Surrogate-model predictions (not calculations).

Task: estimate the ML model of the study of a defect (r2SCAN, against HSE06's band edges) result for vanadium substituting for Mg in monoclinic Mg2Be2ZnS5 (magnesium beryllium zinc sulfide) in P2_1 (remark: further charges may be stable).
Answer: defect's formation energy in mid-gap, under the growth that favours it 1.0 eV

Q: What does ML-DD-RSH-CAM give for a B-on-Zn antisite defect in hexagonal Y3ZnBS7 in P6_3 (remark: further charges may be stable)?
A: The transition level above valence band (0/-1) is 2.6 eV.